ML-r2SCAN+rVV10 predicts that La6Yb2MnAlS14 (No. 4) (evaluated at temperature T = 300 K) has a cutoff frequency for 90% of the phonon heat transport of 69 cm^-1.
ML-r2SCAN gives CaGe(PO4)2 (I-4m2) (at 300 K) a cutoff frequency for 90% of the phonon heat transport of 228 cm^-1.
ML-r2SCAN predicts that Li2GeSe3 (No. 9) (evaluated at temperature T = 300 K) has a cutoff frequency for 90% of the phonon heat transport of 79 cm^-1.
ML-r2SCAN predicts that CaFeTcO4 (Pnma) (at 300 K) has a cutoff frequency for 90% of the phonon heat transport of 197 cm^-1.
ML-r2SCAN gives Y3Si2O8Cl (No. 15) (evaluated at temperature T = 300 K) a cutoff frequency for 90% of the phonon heat transport of 316 cm^-1.
ML-r2SCAN+rVV10 gives Sr2GaSbS5 (No. 36) (evaluated at temperature T = 300 K) a cutoff frequency for 90% of the phonon heat transport of 138 cm^-1.
ML-r2SCAN predicts that AgZn2(BO3)Br2 (No. 155) (evaluated at temperature T = 300 K) has a cutoff frequency for 90% of the phonon heat transport of 183 cm^-1.
ML-r2SCAN+rVV10 predicts that Ba3Ca4Y2Mn3Te13 (No. 2) (evaluated at temperature T = 300 K) has a cutoff frequency for 90% of the phonon heat transport of 80 cm^-1.
ML-r2SCAN+rVV10 gives BaThP2S8 (No. 135) (evaluated at temperature T = 300 K) a cutoff frequency for 90% of the phonon heat transport of 60 cm^-1.
ML-r2SCAN predicts that Rb6GaReTeO11 (No. 19) (evaluated at temperature T = 300 K) has a cutoff frequency for 90% of the phonon heat transport of 168 cm^-1.
ML-r2SCAN gives AgY(SeO4)2 (C2/m) (at 300 K) a cutoff frequency for 90% of the phonon heat transport of 283 cm^-1.
ML-r2SCAN predicts that SrAu2Se4 (No. 88) (evaluated at temperature T = 300 K) has a cutoff frequency for 90% of the phonon heat transport of 66 cm^-1.